Task: estimate the ML-r2SCAN meta-GGA result for As1 O6 Sb1 Si1 in P-31c, no. 163.
Answer: predicted gap slope with log volume -1.35 eV